Machine-learning estimates, not calculations

formula	space group	system	functional	remark	result
monoclinic ZrO2	P21/c	nearest-neighbour pair of the Al-on-Zr substitution and one K atom in an interstitial position	estimated HSE06	shallow levels aren't counted	(+1/0) level measured from the valence band maximum 0.68 eV
3C-SiC	-	1NN complex of Cl substituting for Si with the Cl_C substitutional defect	ML-HSE06	shallow levels aren't counted	energy of the +3/+2 transition above the valence band top 0.61 eV